These calculated values have been blurred a little, so none is exact.

Evaluating the p-SBH for monolayer MoSSe (S side down) supported on Hf(101̄0) (remark: the sheet didn't stay whole; this method failed a lab check: a barrier's change between two contacts, against spectra) with approximate r2SCAN+rVV10 with HSE06 band edges gives 0.7 eV.
Within the approximate r2SCAN+rVV10 with HSE06 band edges approximation, the conduction band offset E_c(PbI₂) − E_c(LaNbO₄) for the PbI₂(0001) [4H polytype]/LaNbO₄(221̄) interface takes the value about -2.06 eV.
Note on 1L-PtSeS/1L-PtTeSe: conduction band offset E_c(PtSeS) − E_c(PtTeSe) with approximate r2SCAN+rVV10 with HSE06 band edges is about 0.36 eV.
Our approximate r2SCAN+rVV10 with HSE06 band edges estimate of the valence band offset E_v(BaSrTi₂O₆) − E_v(GaN) for the BaSrTi₂O₆(100) [perovskite (110)]/cubic GaN(110) interface is -1.62 eV.
The entry for the Al_Zr–Ta_Hf pair in Hf1 O4 Zr1 (Pc, ordered alloy structure) (remark: some electrons of Al_Zr–Ta_Hf(-5) may be the host's own; Al_Zr–Ta_Hf(-5) may not be converged; some electrons of Ta_Hf(-4) may be the host's own) records the approximate r²SCAN pairing energy (positive = bound) for (Al_Zr–Ta_Hf)⁵⁻ formed from Al_Zr⁻ + Ta_Hf⁴⁻ as 0.22 eV.
The predicted electron SBH shift for P substituting for Si on the film side of the interface between Si and amorphous Ti₀.₅₀Si₀.₅₀ (sample 8, site 13, coordinated by 6 Ti and 1 Si), using approximate r2SCAN (Ansatz, unrelaxed, k points: 2), is -0.13 eV.
The approximate r2SCAN+rVV10 with HSE06 band edges value of the valence band offset E_v(BiTeBr) − E_v(WS₂) for 1L-WS₂/1L-BiTeBr (remark: this method failed a lab check: barrier for holes) is -0.9 eV.
Using approximate r2SCAN (VASP, on a learned potential's structure, cutoff ev: 450, mesh ang: 32), we find that the segregation energy per point defect for a Σ13(320) grain boundary in copper with one sulfur atom occupying interstice 1 and another replacing the host atom at the expanded site is -0.77 eV.
For the valence band offset E_v(HfS₃) − E_v(Bi₂Sn₂O₇) of P21/m HfS3(001) on Fd-3m Bi2Sn2O7(110), approximate r2SCAN+rVV10 with HSE06 band edges yields -0.2 eV.
Approximate r²SCAN puts the migration barrier height along [0 1 0] for Pd migration by the interstitial mechanism in Ga2O3 (C2/m, β-phase, charge 0) at about 0.21 eV.
In the case of F-43m AlP(110) on Pbcn CaNb2O6(010), the conduction band offset E_c(AlP) − E_c(CaNb₂O₆) from approximate r2SCAN+rVV10 with HSE06 band edges is 0.66 eV.
For reference, the approximate r²SCAN (3+/2+) level relative to the valence band maximum for the C_Al–Ca_Al pair in α-Al₂O₃ (remark: the host may rearrange around C_Al–Ca_Al(+2)) is about -0.8 eV.
Checked the approximate HSE06 with spin–orbit coupling valence band offset E_v(Hg₀.₅Zn₀.₅S₀.₄₃₇₅Te₀.₅₆₂₅) − E_v(CdS₀.₁₈₇₅Se₀.₈₁₂₅) for the Hg₀.₅Zn₀.₅S₀.₄₃₇₅Te₀.₅₆₂₅/CdSSe (Se content 81.25%) heterojunction, pseudomorphic on CdS₀.₁₈₇₅Se₀.₈₁₂₅(110) and got 0.69 eV.
For reference, the approximate r2SCAN+rVV10 with HSE06 band edges valence band offset E_v(Mo₀.₅W₀.₅Te₂) − E_v(WTeSe) for 1L-WTeSe/1L-Mo₀.₅W₀.₅Te₂ (remark: this method failed a lab check: barrier for holes) is about 0.4 eV.
Turning to a film of crystalline Zr₃HfN₄ on amorphous HfO₂, with 7 O/nm² at the interface (remark: a learned potential made the glass), the approximate r²SCAN unrelaxed interfacial separation energy per unit area amounts to about 4.47 J m⁻².
Evaluating the highest transition state energy for dopant hopping for vacancy-mediated Al diffusion on the Zn sublattice in zincblende ZnTe (q = -1) with approximate HSE06 gives about 1.98 eV.
The approximate r2SCAN+rVV10 with HSE06 band edges result for the valence band offset E_v(GaAsO₄) − E_v(NaNO₃) of P3121 GaAsO4(0001) on R-3c NaNO3(0001) is -1.14 eV.
[approximate HSE06] The highest transition state energy for dopant hopping for Sb migration by the vacancy mechanism in AlAs (F-43m, zinc-blende, on As's site, paired with a vacancy of As, charge +1) (remark: The lowest form's or the saddle's largest moves, in the smaller cell and then in HSE06, add up to over 0.8 Å, so HSE06's value is less sure) is 2.47 eV.
